Machine-learning estimates, not calculations

GaN (P63mc), -3 state of Mo_Ga with a neighbouring V_Ga, wurtzite / surrogate HSE06 / migration enthalpy 2.55 eV
bixbyite In2O3 (Ia-3), nearest-neighbor pair of Se on the O site and I replacing an O atom / estimated HSE06 / binding energy (positive if they attract) (between neutral defects) 0.23 eV
4H-SiC, complex of one Ni atom in an interstitial position and a vacancy on the C sublattice at nearest-neighbour separation / surrogate HSE06 / binding energy (positive if they attract) (v_C(-1) + Ni_i(0) → v_C–Ni_i(-1)) 2.63 eV
La2O3, Se(i) carrying total charge 0, hexagonal / ML-r2SCAN / migration barrier 0.79 eV
wurtzite BeO, La_Be-Sc_Be complex / estimated HSE06 (remark: shallow levels aren't counted) / position of the 0/-1 level above the VBM 8.25 eV
rutile GeO2, B at a site normally held by Ge directly beside Sb substituting for Ge / ML-estimated HSE06 / stabilization energy of the pair in B_Ge(-1) + Sb_Ge(+1) → B_Ge–Sb_Ge(0) 0.63 eV
2H-WSe2 (P63/mmc), Al on W's site next to interstitial F / estimated HSE06 / binding energy (positive if they attract) (Al_W(0) + F_i(-1) + h⁺ → Al_W–F_i(0)) 0.58 eV
Hf0.5Zr0.5O2 in hafnia's polar orthorhombic form, with Hf and Zr in alternate (001) planes, one K atom in place of a host Zr atom directly beside one La atom in place of a host Hf atom / estimated HSE06 (remark: shallow levels aren't counted) / +2/+1 level, VBM-referenced 0.62 eV
GaAs, vacancy-mediated I_As (V_As partner) in charge state -1, zinc-blende / ML-HSE06 / migration energy 3.12 eV
HfO2 (Pca21), Al on Hf's site next to In on Hf's site / estimated HSE06 / pair binding energy for a Fermi level at mid-gap 0.01 eV
rutile TiO2 (P42/mnm), Br replacing an O atom paired with S on the O site / ML-predicted HSE06 / fixed-charge binding energy for Br_O(+1) + S_O(+6) → Br_O–S_O(+7) 0 eV
α-Al2O3, Be in place of one Al atom paired with In in place of one Al atom / ML-predicted HSE06 (remark: shallow levels aren't counted) / +2/+1 level, VBM-referenced 0.32 eV